All results below come from a machine-learned surrogate that estimates what the named method would give; none is a calculation or measurement. Some random noise has been added.

If you need the interface segregation energy (lowest-energy interface site minus semiconductor bulk site) for one S atom in an interstitial position at the Si(111) face beneath a layer of CrGe (remark: an idealized interface), surrogate r2SCAN gives -2.9 eV.
Our surrogate r2SCAN estimate of the segregation energy per dopant atom for Ta at an interstitial site at the plane of contact between amorphous Lu0.8Ti0.2O1.6 and Si(001) (remark: an idealized interface; a learned potential made the glass) is about 0.3 eV.
Entry for an interstitial Al atom at an interface site in the Pt/Si(001) stack (remark: an idealized interface): surrogate r2SCAN bulk-to-interface segregation energy = -3.9 eV.
For a substitutional Sn atom at the buried interface of PtSn (relaxed from COD 1539840)-covered Si(111) (remark: an idealized interface), the segregation energy (best interface site versus semiconductor bulk, negative values favour pile-up) at the surrogate r2SCAN level of theory is -0.4 eV.
Applied to interstitial Ru at the junction of Sr and Si(111) (remark: an idealized interface), surrogate r2SCAN gives the segregation energy (best interface site versus semiconductor bulk, negative values favour pile-up) as -2.20 eV.
With exchange and correlation described by surrogate r2SCAN, the dopant segregation energy for a substitutional As atom in the interfacial region of Ta/Si(110) (remark: an idealized interface) is -1.0 eV.
Q: What is the surrogate r2SCAN segregation energy per dopant atom for the Pb/Si(111) heterointerface hosting substitutional Se on the Si site (remark: an idealized interface)? A: -2.25 eV.
As for the Ag_i defect at the SiGe(001) face beneath a layer of Sr5Si3 (remark: an idealized interface), the best-site segregation energy with surrogate r2SCAN comes out at -2.33 eV.
For the minimum segregation energy (interface minus semiconductor interior, at the most favourable site) for the FeCo2Si/Si(110) heterointerface hosting interstitial Na (remark: an idealized interface), the surrogate r2SCAN value is -1.3 eV.
We report the surrogate r2SCAN segregation energy (negative when the best interface site is more stable than a site inside the semiconductor) for the Te_Si substitutional defect where VN (rock salt) meets Si(111) (remark: an idealized interface) as -1.1 eV.
Method: surrogate r2SCAN; property: interface segregation energy (referenced to the dopant inside the semiconductor, negative if the best interface site attracts it); structure: the Ga-on-Si substitution where Sn (white tin) meets Si(001) (remark: an idealized interface); value: -0.48 eV.
